Estimates, from a fitted model

Columns: ML-estimated formation enthalpy [eV/atom]; ML-estimated fusion temperature [K]; ML-estimated maximum zone-centre phonon frequency [cm⁻¹]
CoAlBr₂Cl₃, -1.3 535 480
Cs2RuBr6, -1.2 785 240
CoO6, -0.30 380 1200
Hg₅S₈, -0.18 754 400
P6/mmm LaPNi₄, -0.63 1602 330
PbK₂Br₆, -1.3 700 200
AlY₂LiCl₁₀, -2.3 695 450
GaTl, 0.00 441 130